compound	method	remark	result
interface of CdSe0.5Te0.5 with Cd0.6875Mg0.3125Te, strained to Zn0.125Cd0.875Te (001)	ML-HSE06 + spin-orbit coupling	this method failed a lab check	valence band offset ΔEv (positive if lower in Cd0.6875Mg0.3125Te) -0.01 eV
In0.3125Ga0.6875N/GaN on AlN(10−10)	ML-HSE06 + spin-orbit coupling	this method failed a lab check	valence band offset ΔEv (positive if lower in GaN) 0.40 eV
ZnS0.25Se0.75/Si0.75Ge0.25 on GaAs0.125P0.875(001)	ML-HSE06 + spin-orbit coupling	this method failed a lab check	valence band offset ΔEv (positive if lower in Si0.75Ge0.25) -0.90 eV
interface of GaP0.8125Sb0.1875 with Al0.6875Ga0.3125As0.875P0.125, strained to GaAs (001)	ML-HSE06 + spin-orbit coupling	this method failed a lab check	valence band offset ΔEv (positive if lower in Al0.6875Ga0.3125As0.875P0.125) 0.45 eV